Values estimated by a neural network for possibly hypothetical materials (not calculations)

Compound; Method; Remark; Hole barrier from the first layer into the second [eV]
KTa0.5Sb0.5O3/Na0.5Ag0.5TaO3 on KSbO3(001); an ML model of a dielectric-dependent hybrid with spin–orbit coupling; this method failed a lab check; -0.91
β-Al1.25In0.5Ga0.25O3/β-(Al0.25Ga0.75)2O3 heterostructure, coherently strained to (−201)-oriented β-AlGaO3; an ML model of a dielectric-dependent hybrid with spin–orbit coupling; this method failed a lab check; 0.22
AgNbSe3/KNb0.75Sb0.25O3 heterostructure, coherently strained to (001)-oriented K0.5Na0.5TaO3; an ML model of a dielectric-dependent hybrid with spin–orbit coupling; this method failed a lab check; 0.66
LaScO3/BaSn0.25Ti0.75O3 heterostructure, coherently strained to (001)-oriented GdScO3; an ML model of a dielectric-dependent hybrid with spin–orbit coupling; this method failed a lab check; 0.09
β-Ga2O3/β-Al0.25Ga1.75O3 on β-Al0.25In0.25Ga1.5O3(010); an ML model of a dielectric-dependent hybrid with spin–orbit coupling; this method failed a lab check; -0.03
NaSbO3/CaSnO3 heterostructure, coherently strained to (001)-oriented GdScO3; an ML model of a dielectric-dependent hybrid with spin–orbit coupling; this method failed a lab check; 0.06
β-Ga2O3/β-Al1.5In0.5O3 on β-Al0.25Ga1.75O3(−201); an ML model of a dielectric-dependent hybrid with spin–orbit coupling; this method failed a lab check; 0.03
BiLuO3/K0.5Ag0.5SbO3 heterostructure, coherently strained to (001)-oriented AgSbO3; an ML model of a dielectric-dependent hybrid with spin–orbit coupling; this method failed a lab check; 0.74
Sr0.5Pb0.5HfO3/KTaO3 on Ba0.5Sr0.5ZrO3(001); an ML model of a dielectric-dependent hybrid with spin–orbit coupling; this method failed a lab check; 0.57
β-Ga2O3/β-(Al0.75Ga0.25)2O3 heterostructure, coherently strained to (010)-oriented β-Al0.5In0.25Ga1.25O3; an ML model of a dielectric-dependent hybrid with spin–orbit coupling; this method failed a lab check; 0.15
NaSbO3/LaScO3 heterostructure, coherently strained to (001)-oriented YAl0.25Lu0.75O3; an ML model of a dielectric-dependent hybrid with spin–orbit coupling; this method failed a lab check; -0.67
PbHf0.25Ti0.75O3/NaNbO3 heterostructure, coherently strained to (001)-oriented LaAlO3; an ML model of a dielectric-dependent hybrid with spin–orbit coupling; this method failed a lab check; 1.49
PbTiO3/CaTi0.75Ge0.25O3 heterostructure, coherently strained to (001)-oriented SrTiO3; an ML model of a dielectric-dependent hybrid with spin–orbit coupling; this method failed a lab check; 1.30
Ca0.5Pb0.5Hf0.5Ti0.5O3/KNbO3 heterostructure, coherently strained to (001)-oriented BaSnO3; an ML model of a dielectric-dependent hybrid with spin–orbit coupling; this method failed a lab check; 0.72
BaTiO3/BaZr0.5Ti0.5O3 heterostructure, coherently strained to (001)-oriented LaGaO3; an ML model of a dielectric-dependent hybrid with spin–orbit coupling; this method failed a lab check; 0.46
LaAl0.5In0.5O3/La0.5Bi0.5In0.5Y0.5O3 heterostructure, coherently strained to (001)-oriented BiLuO3; an ML model of a dielectric-dependent hybrid with spin–orbit coupling; this method failed a lab check; -0.63
β-(Al0.75Ga0.25)2O3/β-AlGaO3 heterostructure, coherently strained to (010)-oriented β-Al1.5Ga0.5O3; an ML model of a dielectric-dependent hybrid with spin–orbit coupling; this method failed a lab check; -0.13
Sr0.5Pb0.5HfO3/Ca0.5Pb0.5ZrO3 heterostructure, coherently strained to (001)-oriented La0.5Y0.5LuO3; an ML model of a dielectric-dependent hybrid with spin–orbit coupling; this method failed a lab check; -0.24
KNbO3/Sr0.5Pb0.5ZrO3 on K0.5Ag0.5NbO3(001); an ML model of a dielectric-dependent hybrid with spin–orbit coupling; this method failed a lab check; -0.95
Ba0.5Ca0.5HfO3/KTaO3 heterostructure, coherently strained to (001)-oriented La0.5Bi0.5AlO3; an ML model of a dielectric-dependent hybrid with spin–orbit coupling; this method failed a lab check; 0.07
Ba0.5Sr0.5TiO3/NaNb0.75Sb0.25O3 heterostructure, coherently strained to (001)-oriented AgNbO3; an ML model of a dielectric-dependent hybrid with spin–orbit coupling; this method failed a lab check; 0.56
K0.5Na0.5TaO3/PbTi0.75Ge0.25O3 on PrScO3(001); an ML model of a dielectric-dependent hybrid with spin–orbit coupling; this method failed a lab check; -1.01
β-Ga2O3/β-Al1.25In0.5Ga0.25O3 heterostructure, coherently strained to (−201)-oriented β-Al1.5Ga0.5O3; an ML model of a dielectric-dependent hybrid with spin–orbit coupling; this method failed a lab check; -0.18
PbZrO3/Ba0.5Sr0.5Sn0.75Ge0.25O3 on NaSbO3(001); an ML model of a dielectric-dependent hybrid with spin–orbit coupling; this method failed a lab check; 1.58